ML estimates for possibly hypothetical materials:

With ML-r2SCAN meta-GGA, we obtain for a neutral vacancy on the O sublattice in rhombohedral ZnTiO3 (space group R-3, rhombohedral) (O-rich) a formation energy E_f of 5.4 eV.

With ML-r2SCAN meta-GGA, we obtain for a neutral O vacancy in Cu2SnO3 (space group Cmc21) (O-rich) a formation energy E_f of 2.1 eV.

Calculations on a neutral vacancy on the Ge sublattice in rhombohedral Co3Ge2 (space group R-3m, rhombohedral) (Ge-rich) with ML-r2SCAN meta-GGA yield a formation energy E_f of 1.8 eV.

Calculations on a neutral vacancy on the S sublattice in monoclinic Li2Ca6Ga4As4S7 (space group P2/m, monoclinic) (S-rich) with ML-r2SCAN meta-GGA yield a formation energy E_f of 5.0 eV.

With ML-r2SCAN+rVV10, we obtain for a neutral vacancy on the O sublattice in monoclinic FeC4O5Cl (space group C2/c, monoclinic) (O-rich) a formation energy E_f of 4.1 eV.

With ML-r2SCAN+rVV10, we obtain for a neutral vacancy on the O sublattice in trigonal BiGaTeO6 (space group P-31c, trigonal) (O-rich) a formation energy E_f of 2.9 eV.

Calculations on a neutral vacancy on the Se sublattice in triclinic LiMnTa6Se6S2 (space group P1, triclinic) (Se-rich) with ML-r2SCAN+rVV10 yield a formation energy E_f of 3.7 eV.

Calculations on a neutral Te vacancy in Ca3Y4Te8 (space group C2/m) (Te-rich) with ML-r2SCAN+rVV10 yield a formation energy E_f of 4.4 eV.

With ML-r2SCAN+rVV10, we obtain for a neutral vacancy on the S sublattice in orthorhombic YTe2S (space group Cmcm, orthorhombic) (S-rich) a formation energy E_f of 3.1 eV.

With ML-r2SCAN meta-GGA, we obtain for a neutral vacancy on the N sublattice in rhombohedral Sc2ZrN2 (space group R-3m, rhombohedral) (N-rich) a formation energy E_f of 4.6 eV.

Calculations on a neutral vacancy on the O sublattice in rhombohedral Li4TaSb3O12 (space group R3, rhombohedral) (O-rich) with ML-r2SCAN meta-GGA yield a formation energy E_f of 3.6 eV.

Calculations on a neutral Ag vacancy in AcMg9Ag2 (space group I41/amd) (Ag-rich) with ML-r2SCAN meta-GGA yield a formation energy E_f of 1.4 eV.

Calculations on a neutral S vacancy in Nb3Cd2Re3S12 (space group P4/mmm) (S-rich) with ML-r2SCAN meta-GGA yield a formation energy E_f of 2.8 eV.

Calculations on a neutral vacancy on the N sublattice in orthorhombic Zr3Ti2C2N3 (space group Cmcm, orthorhombic) (N-rich) with ML-r2SCAN meta-GGA yield a formation energy E_f of 3.2 eV.

Calculations on a neutral vacancy on the S sublattice in cubic Li3VPd3S4 (space group P-43m, cubic) (S-rich) with ML-r2SCAN meta-GGA yield a formation energy E_f of 3.0 eV.

Calculations on a neutral vacancy on the K sublattice in monoclinic KBeAlSe3S3 (space group Cm, monoclinic) (K-rich) with ML-r2SCAN+rVV10 yield a formation energy E_f of 4.1 eV.

Calculations on a neutral vacancy on the P sublattice in orthorhombic Cu7PSe6 (space group Pna2_1, orthorhombic) (P-rich) with ML-r2SCAN+rVV10 yield a formation energy E_f of 1.9 eV.

Calculations on a neutral vacancy on the In sublattice in monoclinic Na3InS3 (space group C2/c, monoclinic) (In-rich) with ML-r2SCAN+rVV10 yield a formation energy E_f of 4.0 eV.

With ML-r2SCAN meta-GGA, we obtain for a neutral vacancy on the Bi sublattice in cubic Y2Bi (space group Fm-3m, cubic) (Bi-rich) a formation energy E_f of 3.9 eV.

Calculations on a neutral vacancy on the Ga sublattice in triclinic Y4Sc2Ga3 (space group P-1, triclinic) (Ga-rich) with ML-r2SCAN meta-GGA yield a formation energy E_f of 2.5 eV.

Calculations on a neutral C vacancy in YHgC2 (space group Pnma) (C-rich) with ML-r2SCAN meta-GGA yield a formation energy E_f of 0.6 eV.

Calculations on a neutral vacancy on the Sc sublattice in tetragonal Sc3MnRu4 (space group P4/mmm, tetragonal) (Sc-rich) with ML-r2SCAN meta-GGA yield a formation energy E_f of 4.3 eV.

Calculations on a neutral vacancy on the K sublattice in monoclinic KCu2Cd3 (space group C2/m, monoclinic) (K-rich) with ML-r2SCAN meta-GGA yield a formation energy E_f of 1.3 eV.

With ML-r2SCAN meta-GGA, we obtain for a neutral vacancy on the O sublattice in cubic ordered Sr1.75Ca0.25TaCoO6 (space group Fm-3m, cubic) (O-rich) a formation energy E_f of 4.3 eV.